Approximate values from a learned model for real and hypothetical materials (not simulated directly).

[an ML model of a learned potential] amorphous As25Si17Ge9Te30S19: mass density ρm = 3.95 g cm⁻³
[ML-r²SCAN+rVV10 with HSE06 band edges] NbC(100) contact to PdSe2 monolayer (remark: this method failed a lab check): electron injection barrier = 0.72 eV